Machine-learning estimates, not calculations

| crystal | method | remark | work of separation [J/m^2] |
|---|---|---|---|
| cubic Si(110) covered by tetragonal MnPd(110) | ML-r2SCAN+rVV10 | this method failed a lab check: work of separation | 2.98 |